# Values estimated by a neural network for materials that may not exist (not simulated directly)

compound & space group & functional & cohesive energy with spin-orbit coupling [eV/atom] \\
\hline
Sn$_{2}$ZnBe$_{3}$Li$_{4}$Te$_{11}$ & Cm, no. 8 & ML-r2SCAN+rVV10 & 2.98 \\
O$_{2}$GaAs & Cmcm, no. 63 & ML-DFT-r2SCAN & 4.22 \\
MgZnSn2As4 & I-4 & ML-r2SCAN+rVV10 & 3.08 \\
CoSrSbP & P$\bar{6}$m2, no. 187 & ML-DFT-r2SCAN & 3.74 \\
Ba$_{2}$GeS$_{3}$ & Immm, no. 71 & ML-r2SCAN+rVV10 & 4.61 \\
SnZn$_{2}$Sb$_{3}$ & Cc, no. 9 & ML-r2SCAN+rVV10 & 2.52 \\
In$_{2}$TeSe$_{4}$ & C2/m, no. 12 & ML-r2SCAN+rVV10 & 2.96 \\
Y3RhAl3Sn2 & P-62m & ML-DFT-r2SCAN & 4.64 \\
MnAgTlTe$_{2}$ & I$\bar{4}$m2, no. 119 & ML-r2SCAN+rVV10 & 2.90 \\
Pt$_{2}$Al$_{4}$Ti$_{4}$Zr$_{4}$Ba & I4/mmm, no. 139 & ML-DFT-r2SCAN & 5.10 \\
Ga$_{2}$Be$_{7}$Si$_{3}$Ge$_{4}$As$_{16}$ & Cmcm, no. 63 & ML-r2SCAN+rVV10 & 3.73 \\
In$_{2}$Y & Cmmm, no. 65 & ML-DFT-r2SCAN & 3.45 \\
Au$_{7}$Cu & Fm$\bar{3}$m, no. 225 & ML-DFT-r2SCAN & 3.62 \\
alpha-Cd$_{3}$TeO$_{6}$ & - & ML-DFT-r2SCAN & 3.49 \\
PtPd$_{2}$Cu$_{6}$Y$_{18}$ & Immm, no. 71 & ML-DFT-r2SCAN & 4.42 \\
Pb$_{2}$K$_{2}$Ge$_{2}$O$_{7}$ & P$\bar{3}$m1, no. 164 & ML-DFT-r2SCAN & 4.25 \\